README: all listed values are machine-learned estimates of what the stated method would give and should not be cited as calculations or measurements. Some random noise has been added.

With surrogate hybrid DFT (HSE06), the binding energy of the complex for neutral defects (positive if bound) for a Zr<sub>Si</sub>-Ge<sub>Si</sub> pair in zinc-blende silicon carbide is 0.2 eV.
In the case of a-Sn0.6Zn0.4O1.6 on Si (001) with the Pt_i defect at the interface (remark: an idealized interface; a learned potential made the glass), the solute segregation energy (energy with the dopant at its preferred interface site less that with it in the semiconductor) from surrogate DFT (r2SCAN) is about -2.2 eV.
With exchange and correlation described by surrogate r2SCAN+rVV10, the relaxed work of adhesion for Mo (110) on BaO-terminated BaTiO3 (001) with titanium at 0.22 monolayer coverage where the two meet (remark: this method failed a lab check: a work of adhesion's change between two substrates) is 1.42 J/m².
For a pair made of a B interstitial defect and a Cr interstitial defect in zinc-blende SiGe (ordered alloy phase), the surrogate hybrid DFT (HSE06) pairing energy (> 0 is attractive) for neutral defects is 1.8 eV.
Our surrogate hybrid DFT (HSE06) estimate of the binding energy (positive if they attract) (between neutral defects) for the O-Na pair (O_Si–Na_i) in zinc blende SiGe (F-43m, ordered alloy) is 1.7 eV.
Density functional theory with surrogate hybrid DFT (HSE06) puts the binding energy (neutral pair from neutral constituents, isolated defects minus complex) for a complex of Si-site N and an interstitial H atom (N(Si)–H(i)) in zinc blende Si0.5Ge0.5 (long-range-ordered alloy) at about 2.3 eV.
